Estimates for ideal, clean interfaces

Formula  Method  Remark  Work of separation (WoS) [J m-2]
CaBr₂(110) [Pnnm]/GeF₂(011) [P2₁2₁2₁]  ML-estimated r2SCAN+rVV10  -  0.44
HoTl(110) [Pm-3m]/CdS(11-20) [P6₃mc]  ML-estimated r2SCAN+rVV10  this method failed a lab check: work of separation  1.42
Cd(0001) [P6₃/mmc]/W(111) [Im-3m]  ML-estimated r2SCAN+rVV10  -  2.5
Zr₂Se(010) [Pnnm]/CaAgP(10-10) [P-62m]  ML-estimated r2SCAN+rVV10  this method failed a lab check: work of separation  2.41